formula; space group; case; method; remark; result
KPd2Se3; R-3m; -; ML-r²SCAN+rVV10; -; energy separation ΔE to the next valence band 0.010 eV
Ge4Pt3Pd; R-3m; -; ML-DFT (r2SCAN); -; ε_2 at 1.5 eV excluding the intraband (Drude) term 22.2
CaMnO2; Pnma; at 300 K; ML-DFT (r2SCAN); -; median v_g (heat carriers) 3.48 km s⁻¹
LiScNiSn; F-43m; -; ML-hybrid DFT (HSE06); -; estimated SOC-corrected minimum direct gap 1.24 eV
scandium tellurate (Sc2TeO6); P321; -; ML-r²SCANh; -; magnetization M 0.000 μB/atom
La4Ti3GeO14; P3; -; ML-DFT (r2SCAN); -; zero-point vibrational energy (ZPVE) 63.2 meV atom⁻¹
film of Hf2Si (101) on bcc W (110); -; -; ML-r²SCAN+rVV10; -; work function difference (film minus the substrate) -1.51 eV
AgZn2In; Cm; -; ML-DFT (r2SCAN); -; RMS Fermi velocity 12.4 ×10⁵ m/s
Pr2ScBO6; P21/c; neutral oxygen vacancy (V_O); ML-DFT (r2SCAN); 4f moments left out; M_tot(with vacancy) − M_tot(pristine) 0.000 Bohr magnetons
strontium magnesium disilicate (Sr2MgSi2O7); P-421m; substitutional chlorine impurity at the oxygen site (Cl_O); ML-r²SCAN with HSE06 band edges; further charges may be stable; E_CBM - E(1+/0) 1.27 eV
Na4CrF6; P4/mmm; -; ML-r²SCAN+U shifted to the HSE06 gap; -; optical birefringence at 589 nm 0.0132
Li4Ir3P8; P-4m2; -; ML-DFT (r2SCAN); -; lowest plasmon excitation energy 20.0 eV
Ni2In2Ga; P-3m1; -; ML-DFT (r2SCAN); -; cell volume per atom 16.2 A^3/atom
SrIr2Ge2; I4/mmm; -; ML-DFT (r2SCAN); -; C66 107.5 GPa
Na5LiNiSi2O8; C2/c; -; ML-r²SCAN+U; -; phonon free energy at 200 K 61.9 meV atom⁻¹
FePd6AlB; P4; -; ML-DFT (r2SCAN); -; K 180 GPa